Machine-learning estimates for materials that may not exist:

| formula | symmetry | theory | rms Fermi velocity [×10⁵ m/s] |
|---|---|---|---|
| Sc3Pd2 | P4/mmm | ML-DFT-r2SCAN | 4.6 |
| YInAl | Pnma | ML-DFT-r2SCAN | 4.7 |
| Ba$_{3}$Ta$_{2}$F$_{7}$ | I4/mmm | ML-DFT-r2SCAN | 4.1 |
| ordered In$_{0.1}$Ga$_{0.4}$Al$_{0.5}$ | Pmmm | ML-DFT-r2SCAN | 14 |
| ordered Mg$_{0.8125}$Zn$_{0.1875}$ | Amm2 | ML-DFT-r2SCAN | 9 |
| Mg$_{2}$CuSn$_{2}$ | Amm2 | ML-DFT-r2SCAN | 11 |
| Hf2NbCo3 | P21/c | ML-DFT-r2SCAN | 2.4 |
| MgSi$_{3}$Pd$_{12}$ | P4/mmm | ML-DFT-r2SCAN | 3.6 |
| Hf$_{8}$ScZn$_{3}$Ni$_{8}$ | I4/mmm | ML-DFT-r2SCAN | 3.2 |
| LaPd$_{5}$Ti$_{2}$ | Immm | ML-DFT-r2SCAN | 3.2 |
| Sr$_{2}$AuGaP | P2$_{1}$/m | ML-r2SCAN+rVV10 | 4.7 |
| V$_{2}$Zr$_{3}$Zn | P4/mmm | ML-DFT-r2SCAN | 2.5 |
| Mg$_{3}$Mo$_{2}$Al$_{18}$ | Fd-3m | ML-DFT-r2SCAN | 3.4 |
| Mg$_{2}$Rh$_{5}$Al | Pbam | ML-DFT-r2SCAN | 3.0 |
| Ta$_{2}$Ni$_{3}$Mo$_{2}$ | C2/m | ML-DFT-r2SCAN | 3.5 |
| Ba$_{7}$ScTi$_{14}$CuSb$_{15}$ | P321 | ML-DFT-r2SCAN | 2.0 |
| MnFe$_{2}$Ni$_{11}$Pt$_{6}$ | P1 | ML-DFT-r2SCAN | 3.4 |
| Ca$_{2}$GaSbAs | P2$_{1}$/m | ML-r2SCAN+rVV10 | 4.5 |
| CaCoAu$_{2}$Ge | Imm2 | ML-DFT-r2SCAN | 4.6 |
| ordered Sr$_{0.5}$Ca$_{0.5}$Ru$_{2}$ | F-43m | ML-DFT-r2SCAN | 4.2 |
| Pd$_{48}$BeP$_{15}$ | Cm | ML-DFT-r2SCAN | 3.1 |
| Hf$_{3}$Si$_{2}$NiGa$_{3}$ | P-62m | ML-DFT-r2SCAN | 3.4 |
| VCo6Si | P4/mmm | ML-DFT-r2SCAN | 2.8 |
| Ir$_{4}$Au$_{7}$Ge$_{2}$ | R-3m | ML-DFT-r2SCAN | 5.2 |